Estimates, from a fitted model

For each compound: ML-estimated band-gap energy [electronvolts]; ML-estimated Debye temperature θ_D [K]; ML-estimated volume per atom [Å³ per atom]; ML-estimated highest phonon frequency [cm⁻¹]; ML-estimated heat of formation [eV/at.]
GdCuSCl: 2.29, 251, 20, 313, -1.71
Ba2GdSb0.94Nb0.06O6: 4.21, 416, 15.2, 744, -3.01
Cs2AgBi0.11Sb0.89Br6: 2.14, 140, 36, 187, -1.23
Ce₀.₉₆Eu₀.₀₄O₂: 3.17, 445, 13.3, 499, -3.79
K₂Ba₂MgSe₂O₂: 3.12, 232, 25, 480, -2.19
ZnO₀.₉₅S₀.₀₅: 3.15, 420, 12.4, 565, -1.79
PdCdGeS4 (space group Ama2): 1.89, 223, 22, 424, -0.53
K₂MgFe₂Se₅: 1.17, 184, 27, 310, -0.96
CsLu₂PS₇ (space group C2/c): 3.01, 209, 26, 578, -1.46
CsNd2LiSe4: 2.60, 211, 30, 233, -1.94
RbTaSe₂O₇: 4.50, 264, 16.2, 932, -1.83
Sb₂TeO₂: 0.84, 245, 19.4, 407, -0.97
TbNaSe₂: 2.96, 245, 26, 187, -1.92
Fe₀.₇Co₀.₃Sb₂O₄: 1.94, 266, 15.2, 732, -1.46
Sn0.22Ca0.78S: 2.41, 356, 24, 264, -1.96
ZnSc₂O₀.₄S₃.₆: 2.23, 382, 19.6, 429, -1.97